# Learned estimates of DFT results for known or invented materials

With ML-HSE, we obtain for Ag1 K1 O6 V2 (C2/c) an electronic permittivity of 3.60. With ML-r²SCAN, we obtain for Ni5Rh3 (Cmmm) a formation energy of 0.03 eV per atom. Calculations on Y5NbInNi2 (P6/mmm) with ML-r²SCAN yield a bulk modulus of 67 GPa. With ML-r²SCAN+rVV10, we obtain for amorphous Hf51La37Al12 oxide (remark: a learned potential made the glass) a Young's modulus of 112 GPa. Calculations on Cr2 F12 Mg3 (P2_1/c) with ML-r²SCAN yield a mean electron effective mass of 10.4 electron masses. With ML-r²SCAN with HSE06 band edges, we obtain for NbRh3 on Ge(111) (remark: this method failed a lab check) an electron barrier of 0.64 eV. With an ML model of a dielectric-dependent hybrid+SOC, we obtain for a PbSnxTi1−xO3 (x = 0.5)/SrZrxHf1−xO3 (x = 0.75) heterostructure on YAl0.5Lu0.5O3(001) (remark: this method failed a lab check) an electron barrier from the first layer into the second of 1.74 eV. With ML-r²SCAN+U, we obtain for Co1 Mg1 O7 V2 (I4_1md) a mean electron effective mass of 5.9 electron masses. With ML-r²SCAN, we obtain for Ru3Mo on amorphous HfO2 (remark: a learned potential made the glass; this method failed a lab check) an effective work function of 4.25 eV. Calculations on amorphous Nb50Al34B12Si4 with ML-r²SCAN (remark: a learned potential made the glass) yield a density of 6.09 g/cm³. With ML-r²SCAN, we obtain for C4 Ga4 Hf1 (P6_3mc) a shear modulus of 113 GPa. Calculations on C15H13ClN2O3 (P-1) with ML-r²SCAN yield an electronic permittivity of 3.08.